# Surrogate-model predictions for known or invented materials (not simulated directly)

Q: What does ML-HSE06 hybrid DFT give for a native In interstitial in InN (indium nitride) [P6<sub>3</sub>mc] (remark: further charges may be stable)?
A: The (+/0) CTL above the VBM is 0.59 eV.

Task: estimate the ML-r2SCAN+rVV10 with HSE06 band edges result for a substitutional S impurity at the Cl site in RbCdCl<sub>3</sub> (rubidium cadmium chloride) [Pnma] (remark: further charges may be stable).
Answer: (+/0) CTL above the VBM 1.69 eV

Q: What does ML-r2SCAN+rVV10 with HSE06 band edges give for H in an interstitial position in Ga<sub>2</sub>Ge<sub>2</sub>SeS [P3m1] (remark: further charges may be stable)?
A: The (+/0) CTL above the VBM is 0.42 eV.

Task: estimate the ML-DD-RSH-CAM result for In on Cd's site in Ag2CdGeTe2Se2 [C2] (remark: further charges may be stable).
Answer: (+/0) CTL above the VBM 0.96 eV

Q: What does ML-r2SCAN with HSE06 band edges give for a substitutional Zr impurity at the Sc site in Sc<sub>2</sub>Si<sub>2</sub>O<sub>7</sub> (scandium disilicate) [C2/m] (remark: further charges may be stable)?
A: The (+/0) CTL above the VBM is 5.37 eV.

Q: What does ML-r2SCAN with HSE06 band edges give for N vacancy in Ca5Mo2N7 [P-1] (remark: further charges may be stable)?
A: The (+/0) CTL above the VBM is 1.61 eV.

Task: estimate the ML-HSE06 hybrid DFT result for a substitutional Sr impurity at the Cs site in Ce<sub>2</sub>LiCsS<sub>4</sub> [Cmcm] (remark: further charges may be stable).
Answer: (+/0) CTL above the VBM 2.26 eV

Task: estimate the ML-HSE06 hybrid DFT result for antisite Hg on the Te sublattice in HgTe (mercury telluride) [P6<sub>3</sub>mc] (remark: further charges may be stable).
Answer: (+/0) CTL above the VBM 0.20 eV

Task: estimate the ML-r2SCAN with HSE06 band edges result for antisite Ge on the N sublattice in SrGe<sub>7</sub>N<sub>10</sub> [Pc] (remark: further charges may be stable).
Answer: (+/0) CTL above the VBM 1.91 eV

Task: estimate the ML-HSE06 hybrid DFT result for Y on Sr's site in SrMgSi2P4 [I-4] (remark: further charges may be stable).
Answer: (+/0) CTL above the VBM 1.65 eV

Task: estimate the ML-HSE06 hybrid DFT result for a substitutional Cl impurity at the Se site in RhSbSe [P2<sub>1</sub>3] (remark: further charges may be stable).
Answer: (+/0) CTL above the VBM 1.12 eV

Task: estimate the ML-HSE06 hybrid DFT result for a substitutional Ti impurity at the Ca site in CaLi<sub>2</sub>O<sub>2</sub> [Pnma] (remark: further charges may be stable).
Answer: (+/0) CTL above the VBM 4.34 eV

Task: estimate the ML-HSE06 hybrid DFT result for a substitutional Ni impurity at the Cu site in SrCaCuH<sub>10</sub>C<sub>18</sub>O<sub>14</sub> [P-1] (remark: further charges may be stable).
Answer: (+/0) CTL above the VBM 1.27 eV

Task: estimate the ML-r2SCAN with HSE06 band edges result for a native Ac interstitial in AcRb<sub>2</sub>CsF<sub>6</sub> [C2/m] (remark: further charges may be stable).
Answer: (+/0) CTL above the VBM 6.82 eV

Q: What does ML-r2SCAN meta-GGA give for a vacant Ge site in SiSnGe<sub>2</sub> [P312] (remark: further charges may be stable)?
A: The (+/0) CTL above the VBM is 0.01 eV.

Q: What does ML-r2SCAN with HSE06 band edges give for a substitutional Si impurity at the H site in C<sub>16</sub>H<sub>18</sub>ClNO<sub>2</sub>S [P-1] (remark: further charges may be stable)?
A: The (+/0) CTL above the VBM is 1.71 eV.

Q: What does ML-DD-RSH-CAM give for Mn on Cu's site in Cu2InAlTe4 [I-42m] (remark: further charges may be stable)?
A: The (+/0) CTL above the VBM is 1.64 eV.

Q: What does ML-r2SCAN with HSE06 band edges give for a native Mo interstitial in Mo<sub>4</sub>Na<sub>2</sub>O<sub>13</sub> [P-1] (remark: further charges may be stable)?
A: The (+/0) CTL above the VBM is 3.44 eV.

Q: What does ML-r2SCAN with HSE06 band edges give for a lanthanum atom occupying a silver lattice site (La_{Ag}) in C7H3AgN2O6 [#14] (remark: further charges may be stable)?
A: The (+/0) CTL above the VBM is 1.76 eV.

Task: estimate the ML-DD-RSH-CAM result for antisite Ga on the S sublattice in GaAuS<sub>2</sub> [Cc] (remark: further charges may be stable).
Answer: (+/0) CTL above the VBM 0.97 eV

Task: estimate the ML-HSE06 hybrid DFT result for Sn on In's site in ZrAuIn [F-43m] (remark: further charges may be stable).
Answer: (+/0) CTL above the VBM 0.61 eV

Q: What does ML-r2SCAN with HSE06 band edges give for a substitutional Gd impurity at the Mg site in Mg<sub>5</sub>BaAs<sub>4</sub> [P-3m1] (remark: further charges may be stable; 4f levels left out)?
A: The (+/0) CTL above the VBM is 1.37 eV.

Task: estimate the ML-HSE06 hybrid DFT result for a substitutional Al impurity at the Zn site in ZnMg<sub>4</sub>O<sub>5</sub> [C2/m] (remark: further charges may be stable).
Answer: (+/0) CTL above the VBM 5.45 eV

Q: What does ML-r2SCAN with HSE06 band edges give for a substitutional N impurity at the O site in Ca<sub>3</sub>TeO<sub>6</sub> (calcium orthotellurate) [P2<sub>1</sub>/c] (remark: further charges may be stable)?
A: The (+/0) CTL above the VBM is 1.46 eV.